Machine-learning estimates, not calculations

- wurtzite GaN in P63mc, one Y atom in place of a host Ga atom as a nearest neighbour of a single Be atom replacing Ga: ML-HSE06 binding energy (positive if they attract) (Be_Ga(0) + Y_Ga(0) → Be_Ga–Y_Ga(0)) 0.36 eV
- alpha-Al2O3, substitutional F on the O site as a nearest neighbour of a single N interstitial: estimated HSE06 (remark: shallow levels aren't counted) +2/+1 level relative to the VBM 2.29 eV